Surrogate-model predictions

crystal; symmetry; case; method; remark; result
monoclinic hafnium dioxide; P2_1/c; nearest-neighbor P(Hf)–Cu(i) pair; estimated HSE06; -; binding energy (positive if they attract) (P_Hf(-1) + Cu_i(-1) → P_Hf–Cu_i(-2)) 2.1 eV
alpha-quartz SiO2; P3221; Mg on Si's site next to Te on O's site; estimated HSE06; -; binding energy (positive if they attract) (Mg_Si(+1) + Te_O(+2) → Mg_Si–Te_O(+3)) 6.85 eV
hafnium zirconate; Pc; nearest-neighbor Mg(Zr)–V(O) pair, chemically ordered alloy; ML-predicted HSE06; -; binding energy (positive if they attract) (Mg_Zr(-2) + v_O(+1) → Mg_Zr–v_O(-1)) 0.77 eV
θ-aluminium oxide; C2/m; nearest-neighbor N(O)–Be(i) pair; ML-predicted HSE06; shallow levels aren't counted; transition level above valence band (+1/-1) 5.95 eV